Estimated by a model fitted to DFT

At the ML-r2SCAN+rVV10 level, Im-3m Cr(110) on P63/mmc ZrNi3(10-10) shows a work of separation of 4.39 J/m².

At the ML-r2SCAN+rVV10 level, R-3m RbHoO2(0001) on Pbam PbZrO3(011) shows a work of separation of 0.59 J/m².